Output of a DFT surrogate for real and hypothetical materials (not calculations)

At the ML-r2SCAN+rVV10 level, bilayer TaSe₂ (remark: this method failed a lab check) shows a work of separation of 0.359 J/m^2. According to ML-r2SCAN+rVV10, bilayer AlMnTe (remark: this method failed a lab check) has a work of separation of 0.293 J/m^2. According to ML-r2SCAN+rVV10, bilayer OsS₂ (remark: this method failed a lab check) has a work of separation of 0.448 J/m^2. At the ML-r2SCAN+rVV10 level, bilayer CaGa₂S₄ (remark: this method failed a lab check) shows a work of separation of 0.292 J/m^2. According to ML-r2SCAN+rVV10, bilayer Ta2Bi3Se5 (remark: this method failed a lab check) has a work of separation of 0.369 J/m^2. According to ML-r2SCAN+rVV10, bilayer AlNH₃F₃ (remark: this method failed a lab check) has a work of separation of 0.575 J/m^2. According to ML-r2SCAN+rVV10, the CrI₃ bilayer (space group No. 12) (remark: this method failed a lab check) has a work of separation of 0.212 J/m^2. At the ML-r2SCAN+rVV10 level, bilayer Sb2SeS2 (remark: this method failed a lab check) shows a work of separation of 0.287 J/m^2. According to ML-r2SCAN+rVV10, bilayer MgCu₃Br₂(OH)₆ (remark: this method failed a lab check) has a work of separation of 0.684 J/m^2. At the ML-r2SCAN+rVV10 level, bilayer Zn₂In₂S₅ (remark: this method failed a lab check) shows a work of separation of 0.521 J/m^2. According to ML-r2SCAN+rVV10, the GaTe bilayer (space group No. 194) (remark: this method failed a lab check) has a work of separation of 0.232 J/m^2. According to ML-r2SCAN+rVV10, bilayer FeCl₃ (remark: this method failed a lab check) has a work of separation of 0.192 J/m^2.